ML estimates for materials that may not exist:

| crystal | space group | case | method | remark | result |
|---|---|---|---|---|---|
| V9Pb | Cmmm | - | ML-r2SCAN meta-GGA | - | energy of the lowest non-ferromagnetic order relative to the ferromagnetic state -7 meV per magnetic atom |
| Ba8TiPd4Ru3O24 | I4/m | - | ML-r2SCAN meta-GGA | - | real part of the dielectric function at 633 nm 5.6 |
| MgTiCl4 | P2/c | - | ML-r²SCAN with spin–orbit coupling | - | CB spin-splitting coefficient α 0.0000 eV Å |
| film of NiSi (111) on LaYO3 (001) | - | - | ML-r²SCAN+rVV10 with HSE06 band edges | this method failed a lab check | hole Schottky barrier 3.62 eV |
| VCoGeRh4 | P2/m | - | ML-r2SCAN meta-GGA | - | largest local moment 2.13 μB |
| LaSc7O4 | R3m | - | ML-DFT (PBEsol) | - | ρ 4.24 g/cc |
| SrC2O2N2 | R-3c | at a temperature of 300 K | ML-r2SCAN meta-GGA | - | lattice component of thermal diffusivity 0.74 mm²/s |
| Co3Ga2 | R-3m | - | ML-r2SCAN meta-GGA | - | ν 0.306 |
| K5ReO6 | C2/m | V_K, at the chemical potential limit most favorable to the defect | ML-r²SCAN with HSE06 band edges | further charges may be stable | formation energy in the +1 charge state with the Fermi level at the valence band maximum 0.57 eV |
| Cu2MgSiSeS3 | Cm | Li_Mg, at the chemical potential limit most favorable to the defect | ML-r²SCAN with HSE06 band edges | further charges may be stable | formation energy in the 0 charge state with the Fermi level at the valence band maximum 0.79 eV |
| AgBiS2 | R-3m | vanadium replacing Bi, at the chemical potential limit most favorable to the defect | ML-r²SCAN with HSE06 band edges | further charges may be stable | formation energy in the 0 charge state with the Fermi level at the valence band maximum 1.01 eV |
| La3GaO6 | Cmc21 | C on O's site, in the growth that favours it most | ML-r²SCAN with HSE06 band edges | further charges may be stable | formation energy in the +2 charge state with the Fermi level at the valence band maximum -1.77 eV |
| Sr3Cu2Ge2 | Immm | - | ML-r2SCAN meta-GGA | - | reflectivity for light of wavelength 650 nm 46.4 % |
| Al2Ga2Si3Rh | R3 | - | ML-r2SCAN meta-GGA | - | lowest plasma frequency ωp 3.36 eV |
| SrAsS3 | C2/m | - | ML-r²SCAN+rVV10 | - | estimated electronic band gap Eg with SOC included 2.25 eV |
| Cs3Li4Np3Ag2O15 | P-1 | - | ML-r²SCAN with spin–orbit coupling | - | band gap Eg including spin-orbit coupling (r2SCAN) 0.54 eV |
| K2Ca2OSe2 | C2/m | - | ML-r²SCAN+rVV10 | - | estimated Eg (direct) 3.04 eV |
| CoNiO2 | C2/c | - | ML-r2SCAN meta-GGA | - | Pugh's ductility index (B/G) 2.28 |
| Mn2BiBa | P-6m2 | - | ML-r2SCAN meta-GGA | - | DFT+SOC formation energy -0.36 eV per atom |
| Cmcm ZrSi2(010) on P63/mmc Ta2AlC(0001) | - | - | ML-r²SCAN+rVV10 | - | work function of ZrSi2 minus that of Ta2AlC 0.27 eV |
| BaBi2F8 | I-4 | - | ML-r2SCAN meta-GGA | - | maximum e31,f 1.28 C m⁻² |
| Sc3Rh2Ga4 | C2/m | - | ML-r2SCAN meta-GGA | - | CIE L* 76.3 |
| MgZnGe | F-43m | (110) face | ML-r2SCAN meta-GGA | - | tensile surface stress τ averaged over in-plane directions 0.91 N/m |
| SrPt4Bi | F-43m | - | ML-r2SCAN meta-GGA | - | solar absorptance αs (opaque) 41.0 % |